Approximate values from a learned model for materials that may not exist (not simulated directly).

Crystal & Symmetry & Case & Theory & Remark & Result \\
\hline
Mg6Ge9N16 & P4/n & - & ML-hybrid DFT (HSE06) & - & estimated electronic band gap 3.53 eV \\
cadmium(10-10)–1L gallium telluride interface & - & - & ML-r2SCAN+rVV10 & - & unrelaxed work of separation W$_{sep}$ 0.32 J/m2 \\
amorphous SiO$_2$–HfO$_2$ dielectric stack incorporating a layer of Ba–U–O with cation fractions of 50% Ba and 50% U & - & - & ML-DFT (r2SCAN) & a learned potential made the glass; this method failed a lab check; the HfO2 is largely crystalline & ΔVt -0.599 V \\
magnesium iodide (0001) on top of Ba$_4$Sb$_2$O(001) & - & - & ML-r2SCAN+rVV10 with HSE06 band edges & - & valence band lineup (film measured from the substrate) -3.30 eV \\
a-ZrO$_2$ covered by CuSr & - & - & ML-DFT (r2SCAN) & a learned potential made the glass & unrelaxed work of separation 2.57 J/m2 \\
Ni3Ta on amorphous Al2O3 & - & - & ML-DFT (r2SCAN) & a learned potential made the glass; this method failed a lab check & WF_eff 4.23 eV \\
amorphous Ni58Ta27Hf12Te3 oxide & - & - & ML-r2SCAN+rVV10 & a learned potential made the glass & Young's modulus 107 GPa \\
monoclinic Au3 La12 Pd12 Ti1 & #12 & - & ML-DFT (r2SCAN) & - & modulus of rigidity (G) 18.4 GPa \\
Cu (copper) & - & dilute Ti impurity & ML-DFT (r2SCAN) & - & enthalpy of dissolution of the solute from its elemental form 0.26 eV \\
interface of In$_{0.875}$Ga$_{0.125}$As with GaAs$_{0.25}$Sb$_{0.75}$, coherently strained to (110)-oriented Ge & - & - & ML-HSE06+SOC & this method failed a lab check & conduction band lineup (second layer measured from the first layer) 0.54 eV \\
I4/mcm Fe2B(001) on Pnma SrNbO3(010) & - & - & ML-r2SCAN+rVV10 & this method failed a lab check & work of separation 2.91 J/m2 \\
trigonal Cu1 Ga6 Gd1 Ni2 V8 & #164 & - & ML-DFT (r2SCAN) & - & formation enthalpy -0.33 eV atom⁻¹ \\
orthorhombic Au4 Ca1 Mg2 P3 & #69 & - & ML-DFT (r2SCAN) & - & K$_0$ 83 GPa \\
La$_2$O$_3$-SiO$_2$-B$_2$O$_3$ glass (43.8 mol% SiO$_2$ and 5.5 mol% B$_2$O$_3$, balance La$_2$O$_3$) & - & - & ML-r2SCAN+rVV10 & a learned potential made the glass & Young's modulus 77 GPa \\
orthorhombic Fe2 Ga1 O5 Sc1 & #55 & - & ML-hybrid DFT (HSE06) & - & estimated electronic band gap 2.22 eV \\
amorphous Si60La24Nb16 oxide & - & - & ML-r2SCAN with HSE06's shift & a learned potential made the glass; this method failed a lab check & estimated Tauc optical gap 4.86 eV \\
orthorhombic O1 Si1 Y1 & #63 & - & ML-DFT (r2SCAN) & - & K$_0$ 106 GPa \\
Ga$_{14}$S$_{40}$Si$_{46}$ glass & - & - & ML-hybrid DFT (HSE06) & a learned potential made the glass & estimated electronic band gap ignoring tail states 2.26 eV \\
a-HfO$_2$ covered by Bi$_3$W, interfacial oxygen 4.5 nm⁻² & - & - & ML-DFT (r2SCAN) & a learned potential made the glass; this method failed a lab check & WF_eff 4.69 eV \\
orthorhombic Al1 Au6 Sb6 Zn2 & #36 & - & ML-DFT (r2SCAN) & - & K$_0$ 78 GPa \\
barium antimonate (11-20) on top of tetragonal barium titanate (110) & - & - & ML-r2SCAN+rVV10 with HSE06 band edges & - & valence band lineup (film measured from the substrate) -1.18 eV \\
rhombohedral Re (rhenium) & #166 & dilute Mn impurity & ML-r2SCAN+rVV10 & - & enthalpy of dissolution of the solute from its elemental form 0.26 eV \\
TiNi2Ga on GaAs(001) & - & - & ML-r2SCAN with HSE06 band edges & this method failed a lab check & barrier height Φ$_{Bn}$ 0.46 eV \\
a-Al$_2$O$_3$ covered by crystalline Au$_3$PdC$_4$, interfacial oxygen 2 nm⁻² & - & - & ML-DFT (r2SCAN) & a learned potential made the glass; this method failed a lab check & WF_eff 4.87 eV \\